Values estimated by a neural network (not simulated directly).

monoclinic Fe₈Zn₃CuO₁₆ (C2); ML-r²SCAN+U; hole mass: 3.07 m_e
orthorhombic MgLi₅SbTe₂ (Imm2); ML-r²SCAN+rVV10; hole mass: 0.61 m_e
Ru2Ge3 (Pbcn); ML-r2SCAN; hole mass: 0.281 m_e
tetragonal HfGe₇Se₁₆ (P4̄); ML-r²SCAN+rVV10; hole mass: 1.72 m_e
tetragonal NpCs₂F₅Cl (I4mm); ML-r²SCAN+rVV10; hole mass: 48 m_e
C10H16Te10OCr2 (P-1); ML-r²SCAN+rVV10; hole mass: 2.57 m_e
trigonal NiCd₂Fr₃F₉ (P3̄m1); ML-r²SCAN+U; hole mass: 2.82 m_e
K2CN2 (C2/m); ML-r2SCAN; hole mass: 3.5 m_e
orthorhombic La₂KCl₇ (Cmmm); ML-r²SCAN+rVV10; hole mass: 2.55 m_e
orthorhombic Li₂Si₂O₅ (Ccc2); ML-r²SCAN+rVV10; hole mass: 6.5 m_e
trigonal PdTe₂O₈ (P3m1); ML-r²SCAN+rVV10; hole mass: 5.9 m_e
rhombohedral Sr₄N₂IF (R3̄m); ML-r²SCAN+rVV10; hole mass: 12.5 m_e
rhombohedral TiFe₂MnO₆ (R3̄); ML-r²SCAN+U; hole mass: 4.1 m_e
monoclinic HfCu₂Ba₂Se₅ (C2/m); ML-r2SCAN; hole mass: 0.68 m_e
rhombohedral Bi₃Mg₃La (R3̄); ML-r²SCAN+rVV10; hole mass: 0.35 m_e
monoclinic SnPtSe₄ (P2/m); ML-r²SCAN+rVV10; hole mass: 0.62 m_e
monoclinic In₅Ba₂RbTe₈P₂S₇ (C2); ML-r²SCAN+rVV10; hole mass: 1.32 m_e
Sr2Y4SiTe6S4 (P-1); ML-r²SCAN+rVV10; hole mass: 0.75 m_e
tetragonal SrSiAs₂ (I4̄2d); ML-r2SCAN; hole mass: 0.321 m_e
monoclinic AgPSe₄ (C2/c); ML-r²SCAN+rVV10; hole mass: 1.15 m_e
monoclinic B₄H₉CuScSe₃ (P2₁/c); ML-r²SCAN+rVV10; hole mass: 4.6 m_e
Sc15Ta16SbO64 (C2); ML-r2SCAN; hole mass: 11.0 m_e
trigonal NbSrAsO₆ (P312); ML-r2SCAN; hole mass: 4.7 m_e
RhSeCl (P63mc); ML-HSE06 with spin-orbit coupling where it matters, averaged at 300 K, over all directions; mean hole mass in HSE06: 1.77 mₑ